Estimates, from a fitted model

For each compound: ML-estimated band gap [electron-volts]; ML-estimated compression modulus [GPa]; ML-estimated volume per atom [Å³/atom]
ZnGaAsS, 2.12 75 21.3
Zn0.1Mg0.9Te, 3.25 40.1 32.3
Rh0.2Pt0.97S1.8, 0.75 86 17.73
SmBa3P3, 0.92 41.6 31.1
CsIPd0.06Cl1.94, 2.03 9.0 36.5
Cu7.98Au0.02SiSe6 (Pmn21), 1.35 76 18.04
In3Ag3Hg2O8, 2.04 107 15.11
CsFe0.95Sc0.05S2O6, 3.04 33.0 15.88